Task: estimate the ML-r²SCAN result for FePd4In [C2/m].
Answer: plasma energy ħω_p 5.26 eV

Task: estimate the ML-r2SCAN+rVV10 with HSE06 band edges result for N substituting for O in SbAsO3 [P2_1/c] (remark: further charges may be stable).
Answer: (0/-1) thermodynamic transition level above the valence band edge 1.32 eV

Task: estimate the ML-r2SCAN+rVV10 result for the (01-13) NaLaSnS3 surface [P3m1].
Answer: surface energy γ 0.53 J/m²

Q: What does ML-PBE0 give for Rb5Sr2Sb2O8F3 [R-3m]?
A: The E_form is -2.22 eV per atom.

Q: What does ML-r2SCAN+rVV10 give for Al3Sc(111) in contact with ζ-Fe2N-type W2C(111) (remark: this method failed a lab check)?
A: The work of separation is 3.12 J/m².

Q: What does ML-RPBE give for the (0001) Y3Sc7Al7Zn18 surface [P-3m1]?
A: The E_ads(O) from RPBE is -1.90 eV.

Task: estimate the ML-r2SCAN+rVV10 result for a-Ge0.43As0.11Sb0.12Se0.34 (remark: a learned potential made the glass).
Answer: tensile modulus 35.9 GPa

Q: What does ML-r²SCAN give for Sr6NbO8 [Fm-3m]?
A: The effective mass of electrons is 1.15 m_0.

Q: What does ML-r2SCAN+rVV10 give for MgLa2Te4 [P2/m]?
A: The predicted E_gap is 0.93 eV.

Task: estimate the ML-r²SCAN result for Ti4Mg [R-3m].
Answer: electron-phonon resistivity at 300 K 87 uOhm cm

Task: estimate the ML-r²SCAN result for the Sb/GaP(001) metal-semiconductor junction.
Answer: interfacial energy per unit area (γ_int) 0.71 J/m²

Q: What does ML-r2SCAN+rVV10 give for C4H5BTl2O7 [P2_12_12_1]?
A: The E_form is -1.06 eV per atom.

Q: What does ML-r2SCAN+rVV10 give for Cs2HgSnS4 [P2/c]?
A: The effective mass of electrons is 0.44 m_0.

Task: estimate the ML-r²SCAN result for amorphous magnesium aluminum oxynitride (Al/(Mg+Al) = 0.44, N/(N+O) = 0.33) (remark: a learned potential made the glass).
Answer: formation energy -2.25 eV per atom

Task: estimate the ML model of a dielectric-dependent hybrid+SOC result for the interface of NaSb0.75Nb0.25O3 with LaSc0.75Al0.25O3 on a (001) Sr0.5Ca0.5TiO3 substrate (remark: this method failed a lab check).
Answer: valence band offset E_v(NaNb0.25Sb0.75O3) − E_v(LaAl0.25Sc0.75O3) -0.85 eV

Q: What does ML-r²SCAN give for the FeZr/amorphous HfO2 interface (remark: a learned potential made the glass)?
A: The unrelaxed work of separation is 3.32 J/m².